None of the values below was calculated or measured; each is a machine-learned estimate of what the named method would yield. Some random noise has been added.

This section concerns the Cu–Pt complex (Cu_i–Pt_i) in θ-Al2O3 (C2/m), whose binding energy for neutral defects (positive = bound) in estimated hybrid DFT (HSE06) is 1.56 eV.
The estimated hybrid DFT (HSE06) result for the Eb (neutral pair from neutral constituents, energy released on pairing) of the V_Hf-Bi_Zr associate in ordered Hf0.5Zr0.5O2 (Pc, an ordered alloy) is 3.2 eV.
The table lists the estimated hybrid DFT (HSE06) neutral complex binding energy for the 1NN complex of a vacant W site with an added manganese atom on top of the layer in 1L-WS₂ as 5.7 eV.
For the complex formed by silicon substituting for oxygen and the lanthanum vacancy in rhombohedral perovskite AlLaO3, estimated hybrid DFT (HSE06) gives the pairing energy for neutral defects (energy cost of separating the pair) as 6.0 eV.
The neutral-state binding energy for one palladium atom adsorbed on the sheet next to one carbon atom in place of a host S atom in 1L-WS₂, according to estimated hybrid DFT (HSE06), is 2.7 eV.
For a defect pair of a Si-for-In substitution and an interstitial Co atom (Si_In–Co_i) in CuAu-type In0.5Ga0.5As (ordered alloy structure), the binding energy (positive if they attract) (between neutral defects) expected from estimated hybrid DFT (HSE06) is 0.54 eV.
The estimated hybrid DFT (HSE06) E$_{bind}$ (neutral pair from neutral constituents, energy cost of separating the pair) for the (La$_{\mathrm{Ge}}$ + Se$_{\mathrm{O}}$) complex in quartz-type germanium dioxide is 1.74 eV.
Within the estimated hybrid DFT (HSE06) approximation, the binding energy E$_b$ for neutral pair from neutral constituents (positive means attraction) for a nearest-neighbor $\mathrm{P_{O}}$–$\mathrm{Nb_{i}}$ pair in ZnO (zinc monoxide) takes the value 2.0 eV.
For the Ti(La)-N(O) complex in A-lanthanum oxide, the binding energy for neutral pair from neutral constituents (positive means attraction) at the estimated hybrid DFT (HSE06) level of theory is 3.7 eV.
Based on estimated hybrid DFT (HSE06), the binding energy (positive if they attract) (between neutral defects) for the (C_i + Li_Zn) complex in wurtzite zinc(II) oxide (P6_3mc) is estimated at 2.05 eV.
The table lists the estimated hybrid DFT (HSE06) pair binding energy (neutral pair from neutral constituents, positive = bound) for the In_Al–S_O center in alpha-Al₂O₃ as 0.86 eV.
Turning to the Cu–Ba complex (Cu_i–Ba_Al) in rhombohedral AlLaO3, the estimated hybrid DFT (HSE06) E_bind (neutral defects, > 0 is attractive) amounts to about 4.60 eV.
If estimated hybrid DFT (HSE06) is used for a pair made of Bi at the O position and P at the Zn position in wurtzite ZnO, the resulting binding energy of the complex (neutral defects, energy cost of separating the pair) is about 1.98 eV.
The estimated hybrid DFT (HSE06) number for the E_b (neutral pair from neutral constituents, positive means attraction) of Ag replacing In paired with an In-site vacancy in CuAu-I ordered InGaAs₂ (P4̄m2, no. 115, ordered alloy phase) is 0.49 eV.
Here the complex binding energy (neutral defects, isolated defects minus complex) for F on O's site next to interstitial Cu in bixbyite In2O3 (Ia-3) is given by estimated hybrid DFT (HSE06) as 0.04 eV.
